| Formula | Symmetry | Method | Result |
|---|---|---|---|
| Cu2MgPtO4 | Cmmm | ML-DFT-HSE06 | high-frequency polarizability α_∞ 12.9 Å³ per formula unit |
| Eu5RhZn4 | P4/mmm | ML-DFT-r2SCAN | stiffness matrix element C12 30 GPa |